Estimates for ideal, clean interfaces

Crystal; Theory; Remark; Result
Sc(0001) in contact with TaB(111); ML-r²SCAN+rVV10; this method has passed no lab check, and failed one on pairs that react; separation work 4.1 J/m²
film of Mo2B(101) on SrGa4(103); ML-r²SCAN+rVV10; -; ideal work of separation (W_sep) 3 J/m²